Surrogate-model predictions

According to ML-r²SCAN+rVV10, cubic FeCo(110) grown on monoclinic Pt5Se4(001) has an ideal work of separation of 2.4 J m-2.

According to ML-r²SCAN+rVV10, Fm-3m ThN(100) on Fm-3m Co2MnAl(100) has an ideal work of separation of 2.9 J m-2.

According to ML-r²SCAN+rVV10, cubic HfN(100) grown on cubic ThRh3(110) has an ideal work of separation of 3.7 J m-2.

According to ML-r²SCAN+rVV10, Sc(0001) on C54-type TiSi2(010) (remark: this method has passed no lab check, and failed one on pairs that react) has an ideal work of separation of 3.4 J m-2.

At the ML-r²SCAN+rVV10 level, Be(0001) on ZnWO4(010) (remark: this method failed a lab check: a work of adhesion's change between two substrates) shows an ideal work of separation of 1.1 J m-2.

According to ML-r²SCAN+rVV10, orthorhombic Cr3C2(001) grown on cubic LaSe(100) has an ideal work of separation of 2.1 J m-2.

According to ML-r²SCAN+rVV10, orthorhombic PtGe(011) grown on orthorhombic Ir3Si4(100) has an ideal work of separation of 3.1 J m-2.

According to ML-r²SCAN+rVV10, cubic TbMg(111) grown on cubic Mg2Sn(111) (remark: this method failed a lab check: work of separation) has an ideal work of separation of 1.5 J m-2.

According to ML-r²SCAN+rVV10, F-43m ZnTe(111)B on Pnma BiF3(100) has an ideal work of separation of 0.8 J m-2.

At the ML-r²SCAN+rVV10 level, orthorhombic Cu3Al(100) grown on cubic PdSb2(111) shows an ideal work of separation of 2.3 J m-2.

According to ML-r²SCAN+rVV10, R-3m PtCoO2(0001) on I-42d CuInS2(103) (remark: this method failed a lab check: work of separation) has an ideal work of separation of 3.4 J m-2.

At the ML-r²SCAN+rVV10 level, CoAl(110) on NiSi(011) (remark: this method has passed no lab check, and failed one on pairs that react) shows an ideal work of separation of 3.6 J m-2.